# Output of a DFT surrogate for known or invented materials (not simulated directly)

With an ML model of the study of a defect (r2SCAN+rVV10, against HSE06's band edges), we obtain for phosphorus at an interstitial site (P_{i}) in trigonal Se2 Zr1 (space group P-3m1, No. 164) (remark: further charges may be stable) a formation energy of the defect with the Fermi level at mid-gap, under growth conditions that favour it of 1.77 eV.

Calculations on amorphous Hf73Si18Nb9 oxide with ML-r2SCAN+rVV10 (remark: a learned potential made the glass) yield a mass density of 7.64 g cm⁻³.